# Surrogate-model predictions for real and hypothetical materials

With ML-HSE06 + spin-orbit coupling, we obtain for the In$_{0.3125}$Al$_{0.6875}$As$_{0.875}$P$_{0.125}$/InGaP (In content 68.75%) heterojunction on GaAs(110) a predicted E$_{g}$(In$_{0.6875}$Ga$_{0.3125}$P) of 1.69 eV.
Calculations on the InGaSb (In content 31.25%)/InAsSb (Sb content 25%) heterojunction on In$_{0.375}$Al$_{0.625}$Sb(001) with ML-HSE06 + spin-orbit coupling yield a predicted E$_{g}$(InAs$_{0.75}$Sb$_{0.25}$) of 0.077 eV.
With ML-HSE06 + spin-orbit coupling, we obtain for the In$_{0.1875}$Al$_{0.25}$Ga$_{0.5625}$As/InAlP (In content 18.75%) heterojunction on GaAs(001) a predicted E$_{g}$(In$_{0.1875}$Al$_{0.8125}$P) of 2.01 eV.
Calculations on the Ge/GeSn (Sn content 3.125%) heterojunction on Si(110) with ML-HSE06 + spin-orbit coupling yield a predicted E$_{g}$(Ge$_{0.96875}$Sn$_{0.03125}$) of 0.271 eV.
With ML-HSE06 + spin-orbit coupling, we obtain for the InGaAs (In content 81.25%)/InAsSb (Sb content 18.75%) heterojunction on GaSb(001) a predicted E$_{g}$(InAs$_{0.8125}$Sb$_{0.1875}$) of 0.106 eV.
Calculations on the ZnSeTe (Te content 75%)/Zn$_{0.5625}$Mg$_{0.4375}$Se$_{0.3125}$Te$_{0.6875}$ heterojunction on GaSb(110) with ML-HSE06 + spin-orbit coupling yield a predicted E$_{g}$(Zn$_{0.5625}$Mg$_{0.4375}$Se$_{0.3125}$Te$_{0.6875}$) of 2.18 eV.
Calculations on the InGaSb (In content 18.75%)/In$_{0.375}$Ga$_{0.625}$As$_{0.8125}$Sb$_{0.1875}$ heterojunction on GaSb(001) with ML-HSE06 + spin-orbit coupling yield a predicted E$_{g}$(In$_{0.375}$Ga$_{0.625}$As$_{0.8125}$Sb$_{0.1875}$) of 0.210 eV.
With ML-HSE06 + spin-orbit coupling, we obtain for Zn0.5Cd0.5Se/InAs0.75P0.25 on InP(001) a predicted E$_{g}$(InAs$_{0.75}$P$_{0.25}$) of 0.589 eV.
With ML-HSE06 + spin-orbit coupling, we obtain for the InGaSb (In content 31.25%)/Al$_{0.4375}$Ga$_{0.5625}$As$_{0.125}$Sb$_{0.875}$ heterojunction on InAs(110) a predicted E$_{g}$(Al$_{0.4375}$Ga$_{0.5625}$As$_{0.125}$Sb$_{0.875}$) of 1.09 eV.
Calculations on the CdSeTe (Te content 62.5%)/HgMgTe (Hg content 56.25%) heterojunction on CdTe(110) with ML-HSE06 + spin-orbit coupling yield a predicted E$_{g}$(Hg$_{0.5625}$Mg$_{0.4375}$Te) of 0.96 eV.
Calculations on the AlGaN (Al content 6.25%)/InAlN (In content 18.75%) heterojunction on Al$_{0.625}$Ga$_{0.375}$N(0001) with ML-HSE06 + spin-orbit coupling yield a predicted E$_{g}$(In$_{0.1875}$Al$_{0.8125}$N) of 3.71 eV.
Calculations on the AlAsSb (Sb content 12.5%)/SiGe (Ge content 37.5%) heterojunction on GaSb(001) with ML-HSE06 + spin-orbit coupling yield a predicted E$_{g}$(Si$_{0.625}$Ge$_{0.375}$) of 0.186 eV.